Properties predicted by machine learning for real and hypothetical materials (not calculations):

We ran ML-r2SCAN+rVV10 on the neutral Se vacancy (V_Se) in rhombohedral RuSe₂ [R3m] (Se-rich) and found that its formation energy is 3.08 eV. When the neutral Au vacancy (V_Au) in orthorhombic Au₁₀Ag₇Zn₅La₉ [Immm] (Au-rich) is calculated with ML-r²SCAN, the formation energy is 1.50 eV. When the neutral S vacancy (V_S) in tetragonal Rh₂ZnSiS₆ [I4₁/amd] (S-rich) is calculated with ML-r2SCAN+rVV10, the formation energy is 2.71 eV. We ran ML-r²SCAN on the neutral N vacancy (V_N) in rhombohedral Hf₇RbN₈ [R3̄m] (N-rich) and found that its formation energy is 3.70 eV. We ran ML-r²SCAN on the neutral Zr vacancy (V_Zr) in cubic SiZrPd [F4̄3m] (Zr-rich) and found that its formation energy is 4.41 eV. We ran ML-r2SCAN+rVV10 on the neutral S vacancy (V_S) in orthorhombic ZnLuKS₃ [Cmcm] (S-rich) and found that its formation energy is 3.49 eV. When a neutral S vacancy in Nb3CsS8 [P-6m2] (S-rich) is calculated with ML-r2SCAN+D4, the formation energy is 0.83 eV. When the neutral O vacancy (V_O) in tetragonal NiCu₂GeO₅ [P4/mmm] (O-rich) is calculated with ML-r2SCAN+U, the formation energy is 2.80 eV.